Estimates, from a fitted model

- SCl4: ML-estimated melting temperature ~ 292 K
- the europium cadmium manganese sulfide EuCdMnS4: ML-estimated melting temperature ~ 1436 K
- Ga3Ge7: ML-estimated melting temperature ~ 664 K
- intermetallic DyCd3: ML-estimated melting temperature ~ 924 K